Surrogate-model predictions (not first-principles results)

ML-HSE06 run on Li2S5O16 (space group C2/c), (0 1 0) slab, from the bulk band edges finished: ionization energy = 10.41 eV
ML-r2SCAN run on BaCuInS3 (space group Cmcm), (1 1 1) slab, from the bulk band edges finished: ionization energy = 4.51 eV
ML-HSE06 run on HgCd4S5 (space group I-4), (112) surface, from the bulk band edges finished: ionization energy = 6.57 eV
ML-HSE06 run on Li2UF6 (space group P-3), (11-21) slab, from the bulk band edges finished: ionization energy = 7.71 eV
ML-HSE06 run on YGe3Mo2N8 (space group C2), (1 0 0) slab, from the bulk band edges finished: ionization energy = 5.11 eV
ML-r2SCAN run on Zn6SiO8 (space group P63mc), (11-20) slab, from the bulk band edges finished: ionization energy = 6.52 eV
ML-r2SCAN run on Pb2GdSbO6 (space group C2/m), (0 0 1) slab, from the bulk band edges finished: ionization energy = 4.81 eV
ML-HSE06 run on KCa2Si3O8(OH) (space group P-1), (1 0 1) slab, from the bulk band edges finished: ionization energy = 7.19 eV
ML-r2SCAN+rVV10 run on RbAs3Se3 (space group P1), (0 0 1) slab, from the bulk band edges finished: ionization energy = 4.56 eV
ML-HSE06 run on Si2MoO6 (space group C2/c), (1 1 -1) slab, from the bulk band edges finished: ionization energy = 7.25 eV
ML-HSE06 run on C22H8F14N2O4 (space group P-1), (0 1 1) slab, from the bulk band edges finished: ionization energy = 6.75 eV
ML-r2SCAN run on CsNa3Pa4O12 (space group Im-3), (301) surface, from the bulk band edges finished: ionization energy = 5.25 eV
ML-HSE06 run on Rh3TeBr7 (space group P3m1), (11-20) slab, from the bulk band edges finished: ionization energy = 6.65 eV
ML-r2SCAN run on Pb2Pa2O7 (space group P1), (0 0 1) slab, from the bulk band edges finished: ionization energy = 5.11 eV
ML-r2SCAN+U run on Y2ZrO5 (space group C2/m), (1 1 -1) slab, from the bulk band edges finished: ionization energy = 6.38 eV
ML-r2SCAN run on Tl2Se2O (space group C2/m), (010) surface, from the bulk band edges finished: ionization energy = 5.07 eV